According to ML-r2SCAN, TiZr<sub>3</sub>C<sub>4</sub> (Pm-3m) has a room-temperature resistivity of 20 μΩ-cm.